WP₂–AlGaN₂(000-1) interface by ML-r²SCAN with HSE06 band edges (remark: this method failed a lab check) -> n-type Schottky barrier height 1.33 eV
monolayer InSe on Fe(110) by ML-r²SCAN+rVV10 -> unrelaxed work of separation W_sep 2.31 J m⁻²
amorphous (TiO₂)₀.₅₇(ZrO₂)₀.₄₃ by ML-r²SCAN+rVV10 (remark: a learned potential made the glass) -> formation energy per atom -3.47 eV per atom
amorphous H42Fe19Ti39 at 1.892 g/cm³ by ML-DFT (r2SCAN) (remark: a learned potential made the glass) -> DC dielectric constant 15.2
GaN/a-B₂Hf₂O₇ interface by ML-r²SCAN with hybrid band edges (remark: a learned potential made the glass; this method failed a lab check) -> electron barrier height 2.83 eV
amorphous Si12As8Se80 by ML-r²SCAN with HSE06's shift (remark: a learned potential made the glass; this method failed a lab check) -> estimated optical band gap (Tauc) 1.65 eV
hexagonal CsSc₃O₅ (P-6m2) by ML-DFT (r2SCAN) -> E_form -3.38 eV per atom
BaRaSiS2O2 (I-4m2) by ML-DFT (r2SCAN) -> static dielectric constant κ 10.3
monoclinic CaMo₂SiF₈ (P2/m) by ML-DFT (r2SCAN) -> E_form -2.96 eV per atom
Sr2MnO4 (I41/acd), O migration by the vacancy mechanism, charge: -2, path: the easiest by ML-HSE06 on a learned potential's paths -> migration energy 0.91 eV
Ir₃Zn electrode on a-ZrO₂ by ML-DFT (r2SCAN) (remark: a learned potential made the glass) -> unrelaxed work of separation 1.76 J m⁻²
cubic K₂B₁₂H₁₂ (Fm-3), absolute temperature 300 K by ML-DFT (r2SCAN) -> isotopically pure lattice thermal conductivity 1.23 W m-1 K-1